Task: estimate the ML-r²SCAN+rVV10 result for an Al (100) contact to GeS monolayer.
Answer: unrelaxed work of adhesion 0.6 J/m^2

Task: estimate the ML-r2SCAN result for a single niobium impurity atom in Rh (No. 194).
Answer: enthalpy of solution from the pure element -2.0 eV

Task: estimate the ML-r2SCAN result for the (20-23) surface of V2OsB (P63/mmc).
Answer: specific surface energy 3.2 J/m^2

Q: What does ML-r²SCAN+rVV10 with HSE06 band edges give for Pnma Sb2S3(100) on P42/nmc ZrO2(101)?
A: The valence band lineup (Sb2S3 measured from ZrO2) is 2.3 eV.